Machine-learning estimates, not calculations

crystal & space group & system & method & result \\
\hline
wurtzite GaN & P63mc & Be occupying one Ga site next to an extra Ni atom between lattice sites & surrogate HSE06 & neutral complex dissociation energy 2.77 eV \\
zinc-blende GaP & - & Cd_Ga substitutional defect and the Cl_i defect side by side & ML-predicted HSE06 & defect-pair binding energy for Cd_Ga(-1) + Cl_i(0) → Cd_Ga–Cl_i(-1) 0.25 eV \\